Task: estimate the ML-r²SCAN+rVV10 with HSE06 band edges result for a Bi(011̄2) contact to 1L-PtS₂ (remark: this method failed a lab check).
Answer: n-SBH 0.65 eV

Task: estimate the ML-r²SCAN+rVV10 with HSE06 band edges result for a TaC(100) contact to 1L-TiS₃ (remark: this method failed a lab check).
Answer: n-SBH 0.10 eV